Surrogate-model predictions (not first-principles results):

EuLiGeO4 (space group Pbcm, No. 57) was studied in ML-HSE06, where its predicted band gap equals 3.5 eV. Within ML-HSE06, Ni3CoLu4Li4O12 (space group P-1, No. 2) is found to have a predicted band gap of 4.2 eV. Within ML-HSE06, Ba2SrO6 (space group I4/mmm, No. 139) is found to have a predicted band gap of 3.9 eV. Within ML-HSE06 with spin-orbit coupling, Cr4ZrMgSeS8 (space group Pm, No. 6) is found to have a predicted band gap of 1.6 eV. Within ML-HSE06, CuSiSe2 (space group P21/c, No. 14) is found to have a predicted band gap of 2.0 eV. Within ML-HSE06, In2Cs8O7 (space group P21/c, No. 14) is found to have a predicted band gap of 3.2 eV. Within ML-HSE06+D3, Ba2TeCl2 (space group R-3m) is found to have a predicted band gap of 3.5 eV. PdAsS3 (space group P21/m, No. 11) was studied in ML-HSE06, where its predicted band gap equals 0.0 eV.